Crystal; Theory; Remark; Φ_Bn [eV]
RhIn/AlGaN2(0001) metal-semiconductor junction; ML-r2SCAN with HSE06 band edges; this method failed a lab check; 1.55